compound, symmetry, system, functional, remark, result
orthorhombic BiFeKS₇U, "Ama2, #40", -, ML-r2SCAN, -, "lattice contribution to the thermal conductivity at room temperature (directional average, single isotope per element, r2SCAN + BTE) 0.68 W m⁻¹ K⁻¹"
tetragonal PdPt₃Sc₂Si₄, "P4̄m2, #115", -, ML-r2SCAN, -, shear modulus of elasticity 44.6 GPa
trigonal AlIrO₆Rh, "P3̄1c, #163", -, ML-r2SCAN, -, predicted E_gap 0.00 eV
orthorhombic S₂Sc₂Te, "Fddd, #70", -, ML-r²SCAN+rVV10, -, "lattice contribution to the thermal conductivity at room temperature (directional average, single isotope per element, r2SCAN + BTE) 4.5 W m⁻¹ K⁻¹"
a-Ge₁₈Si₉Se₆₇S₆ (at.%), -, -, ML-r²SCAN with HSE06's shift, a learned potential made the glass; this method failed a lab check, predicted Tauc optical gap 1.80 eV
La₀.₈Zr₀.₂O₁.₆ gate dielectric on 4H-SiC, -, -, ML-r²SCAN with hybrid band edges, a learned potential made the glass; this method failed a lab check, CBO (insulator − the semiconductor) 0.24 eV
monoclinic P₂O₃ (diphosphorus trioxide), "P2₁/c, #14", "(001) slab, from the bulk band edges", ML-r²SCAN+rVV10, -, ionization energy 6.32 eV
trigonal Hf₅O₁₂Tl₄, "P3̄, #147", "C_O center, under the most favorable growth conditions for the defect", ML-r²SCAN with HSE06 band edges, further charges may be stable, formation energy for E_F in the middle of the band gap 5.41 eV
I41md NbAs(101) on F-43m AlAs(110), -, -, ML-r²SCAN+rVV10 with HSE06 band edges, this method failed a lab check, n-type barrier height 0.76 eV
"a-Ag₄₀Ti₁₄C₃₁H₁₅ (at.%, 2.000 g/cm3)", -, -, ML-r²SCAN+rVV10, a learned potential made the glass, E_form 0.11 eV per atom
rhombohedral CoLa₃Mg₄Mn₇O₂₄, "R3, #146", -, ML-HSE06, -, predicted E_gap 2.93 eV
Pd (palladium), -, single silicon impurity atom, ML-r2SCAN, -, dissolution energy from the elemental solute -1.83 eV
LaAl3Bi2Se3S6, P-1, S on Al's site, ML-HSE06, further charges may be stable, acceptor level (1-/0) above E_v 1.06 eV
Sb4TeSe5, R3m, (0001) surface, ML-r²SCAN+rVV10, -, ionization energy 5.31 eV
IrPtB, P21/m, -, ML-r2SCAN, -, bulk modulus 275 GPa
Fe₃Si on top of AlP(001), -, -, ML-r²SCAN with HSE06 band edges, this method failed a lab check, n-type barrier height 0.62 eV
rhombohedral Bi₄Ge₆Hf₁₂N₂Y₃, "R3m, #160", -, ML-r2SCAN, -, E_f -0.84 eV per atom
RuO₂ on top of 4H-SiC(0001̄), -, -, ML-r2SCAN, -, interface energy E_int -3.48 J/m²
rhombohedral CdHfNi₃O₁₂Sc₂, "R3, #146", -, ML-r²SCAN+U, -, predicted E_gap 1.43 eV
tetragonal CuFeO₂ (cuprous ferrite), "I4₁cd, #110", -, ML-r²SCAN+U and HSE06, -, low-frequency dielectric constant 9.6
TaPt₃ on top of InP(100), -, -, ML-r²SCAN with HSE06 band edges, this method failed a lab check, n-type barrier height 0.41 eV
YBi2O4Br, P21, -, ML-r2SCAN, without LO-TO splitting, highest phonon wavenumber at q = 0 (without LO–TO splitting) 568 1/cm
Pb(111)–1L PdSe₂ interface, -, -, ML-r²SCAN+rVV10 with HSE06 band edges, this method failed a lab check, n-type barrier height 0.66 eV
"Fm3̄m Li₂S(111)/R3̄m Sr₃V₂O₈(011̄2) heterojunction, fit 2", -, -, ML-r²SCAN+rVV10 with HSE06 band edges, -, VBO (film − the substrate) 2.38 eV